Surrogate-model predictions

Within ML-r2SCAN+rVV10, a TmIn<sub>3</sub>(110) [Pm-3m]/gadolinium scandate (100) [Pnma] junction (remark: this method failed a lab check: work of separation) is found to have a work of separation of 1.48 J/m². the nickel(001)/molybdenum disilicide (101) (molybdenum disilicide type) interface was studied in ML-r2SCAN+rVV10 (remark: this method has passed no lab check, and failed one on pairs that react), where its work of separation equals 4.39 J/m². a TiGa<sub>3</sub>(001) [I4/mmm]/Y<sub>3</sub>GaO<sub>6</sub>(110) [Cmc2<sub>1</sub>] junction was studied in ML-r2SCAN+rVV10 (remark: this method failed a lab check: work of separation), where its work of separation equals 1.11 J/m². Within ML-r2SCAN+rVV10, Fm-3m Al(100) on Pm-3n W(110) is found to have a work of separation of 5.02 J/m². Within ML-r2SCAN+rVV10, an aluminum(100) [Fm-3m]/rubidium bromide (100) [Fm-3m] junction (remark: this method failed a lab check: work of separation) is found to have a work of separation of 0.24 J/m². a molybdenum monocarbide (11-20) [P-6m2]/palladium silicide (0001) [P-62m] junction was studied in ML-r2SCAN+rVV10, where its work of separation equals 3.45 J/m². a Ta<sub>2</sub>GaC(0001) [P6<sub>3</sub>/mmc]/silver chloride (100) [Fm-3m] junction was studied in ML-r2SCAN+rVV10 (remark: this method failed a lab check: work of separation), where its work of separation equals 2.42 J/m². an osmium(0001) [P6<sub>3</sub>/mmc]/magnesium(10-10) [P6<sub>3</sub>/mmc] junction was studied in ML-r2SCAN+rVV10, where its work of separation equals 2.97 J/m². Within ML-r2SCAN+rVV10, a molybdenum(100) [Im-3m]/niobium monoboride (010) [Cmcm] junction is found to have a work of separation of 7.42 J/m². Within ML-r2SCAN+rVV10, a TbMg(110) [Pm-3m]/zirconium disilicide (021) [Cmcm] junction is found to have a work of separation of 2.53 J/m². Within ML-r2SCAN+rVV10, an indium phosphide (110) [F-43m]/cesium hydride (100) [Fm-3m] junction is found to have a work of separation of 0.58 J/m². Within ML-r2SCAN+rVV10, Pm-3n Mo3Si(110) on P4mm BaTiO3(110) (remark: this method failed a lab check: work of separation) is found to have a work of separation of 2.11 J/m². Within ML-r2SCAN+rVV10, the cerium(001)/niobium carbide (110) (rock salt type) interface (remark: this method has passed no lab check, and failed one on pairs that react) is found to have a work of separation of 4.07 J/m². Within ML-r2SCAN+rVV10, Fd-3m LaPt2(111) on Pm-3m NbRh3(111) is found to have a work of separation of 3.69 J/m². a nickel monoaluminide (111) [Pm-3m]/gallium(II) sulfide (0001) [P6<sub>3</sub>/mmc] junction was studied in ML-r2SCAN+rVV10 (remark: this method failed a lab check: work of separation), where its work of separation equals 0.88 J/m². P4132 Ta3Al2C(110) on Pm-3m YPt3(110) was studied in ML-r2SCAN+rVV10, where its work of separation equals 5.4 J/m². an osmium(10-11) [P6<sub>3</sub>/mmc]/ZrNi<sub>3</sub>(10-10) [P6<sub>3</sub>/mmc] junction was studied in ML-r2SCAN+rVV10, where its work of separation equals 5.43 J/m². a magnesium(10-11) [P6<sub>3</sub>/mmc]/trinickel phosphide (100) [I-4] junction was studied in ML-r2SCAN+rVV10, where its work of separation equals 2.72 J/m². a tantalum carbide (100) [Fm-3m]/rhodium monotelluride (10-11) [P6<sub>3</sub>/mmc] junction was studied in ML-r2SCAN+rVV10, where its work of separation equals 1.73 J/m². a vanadium(100) [Im-3m]/YCuO<sub>2</sub>(11-20) [P6<sub>3</sub>/mmc] junction was studied in ML-r2SCAN+rVV10 (remark: this method failed a lab check: work of separation), where its work of separation equals 2.19 J/m². Within ML-r2SCAN+rVV10, a FeNi(001) [P4/mmm]/molybdenum ditelluride (0001) [P6<sub>3</sub>/mmc] junction (remark: this method failed a lab check: work of separation) is found to have a work of separation of 1.21 J/m². Within ML-r2SCAN+rVV10, an YAg(110) [Pm-3m]/gallium antimonide (110) [F-43m] junction (remark: this method failed a lab check: work of separation) is found to have a work of separation of 1.91 J/m². Within ML-r2SCAN+rVV10, a copper(100) [Fm-3m]/TmAu(110) [Pm-3m] junction is found to have a work of separation of 2.84 J/m². a BaPdS<sub>2</sub>(110) [Cmcm]/silver molybdate (111) [Fd-3m] junction was studied in ML-r2SCAN+rVV10, where its work of separation equals 0.95 J/m². a Co<sub>2</sub>FeAl(111) [Fm-3m]/MgBe<sub>2</sub>N<sub>2</sub>(0001) [P-3m1] junction was studied in ML-r2SCAN+rVV10 (remark: this method failed a lab check: work of separation), where its work of separation equals 1.34 J/m². a vanadium(110) [Im-3m]/NdCd(111) [Pm-3m] junction was studied in ML-r2SCAN+rVV10, where its work of separation equals 2.94 J/m². I4/mmm NbPd3(101) on P-3m1 MgI2(0001) was studied in ML-r2SCAN+rVV10 (remark: this method failed a lab check: work of separation), where its work of separation equals 0.67 J/m². P6₃/mmc GaSe(0001)/R3̄m RbLaS₂(0001) was studied in ML-r2SCAN+rVV10, where its work of separation equals 0.14 J/m². a molybdenum mononitride (10-10) [P6<sub>3</sub>mc]/Mn<sub>2</sub>Au(110) [I4/mmm] junction was studied in ML-r2SCAN+rVV10, where its work of separation equals 2.82 J/m². I-43d Y2C3(100) on P4/mmm TiAlN2(110) [rock salt (100)] was studied in ML-r2SCAN+rVV10, where its work of separation equals 1.38 J/m². Fd-3m LaMg2(100) on P63/mmc BaAgP(10-10) was studied in ML-r2SCAN+rVV10 (remark: this method failed a lab check: work of separation), where its work of separation equals 1.48 J/m². Within ML-r2SCAN+rVV10, a hafnium nitride (100) [Fm-3m]/Cs<sub>2</sub>P<sub>3</sub>(001) [Fmmm] junction (remark: this method failed a lab check: work of separation) is found to have a work of separation of 0.27 J/m².